| Crystal | Space group | Functional | Remark | Result |
|---|---|---|---|---|
| GaSb–Cd0.375Mg0.625S0.75Se0.125Te0.125 heterointerface, coherently strained to (001)-oriented InP | - | ML-HSE06+SOC | this method failed a lab check | band offset CBM(second layer) − CBM(first layer) -0.26 eV |
| triclinic Hf2Ga3Te12Au7 | No. 2 | ML-r2SCAN+rVV10 | - | G 14.1 GPa |